# Learned estimates of DFT results (not simulated directly)

GeMo₂O₈ (space group P1̄) | ML-PBEsol+U (remark: without LO-TO splitting) | highest optical phonon frequency at Γ: 984 cm⁻¹
Zn₂SnGeAs₄ (space group I4̄) | ML-DFT-r2SCAN (remark: without LO-TO splitting) | highest optical phonon frequency at Γ: 262 cm⁻¹
SbCuZrS4 (space group Imma) | ML-DFT-r2SCAN (remark: without LO-TO splitting) | highest optical phonon frequency at Γ: 339 cm⁻¹
Ba₆Na₁₀Ca₉Pu₅O₃₀ (space group R3m) | ML-r2SCAN+U (remark: without LO-TO splitting) | highest optical phonon frequency at Γ: 586 cm⁻¹